# Predictions of a model fitted to DFT for real and hypothetical materials

Ba3Ac2ZnBi2O10 (space group Pm-3m)
functional: ML-evGW0
estimated bandgap: 2.22 eV

Ca2AgO3 (space group P-1)
functional: ML-DD-r2SCANH with spin-orbit coupling
estimated bandgap: 1.46 eV

Sr3In2N4 (space group Pnnm)
functional: ML-HSE06 hybrid DFT
estimated bandgap: 1.36 eV

CuSbAs₁₂Se₃S₈ (space group C222₁)
functional: ML-DD-RSH-CAM with spin-orbit coupling
estimated bandgap: 2.13 eV